These calculated values have been blurred a little, so none is exact

monoclinic hafnium oxide [P2₁/c, monoclinic], complex of a substitutional S impurity at the O site and a substitutional C impurity at the O site
functional: approximate HSE
remark: a level of C_O–S_O may be missing
pair binding energy for C_O• + S_O× → (C_O-S_O)• (positive means attraction): 1.94 eV

sapphire (alumina), complex of a substitutional Ti impurity at the Al site and a substitutional Ca impurity at the Al site
functional: approximate HSE
pair binding energy for Ca_Al′ + Ti_Al′ → (Ca_Al-Ti_Al)′′ (positive means attraction): -0.55 eV

IGZO [P2/m, monoclinic], complex of a substitutional Sn impurity at the Ga site and a substitutional N impurity at the O site, alloy in an ordered configuration
functional: approximate HSE
pair binding energy for N_O× + Sn_Ga• → (N_O-Sn_Ga)• (positive means attraction): 0.62 eV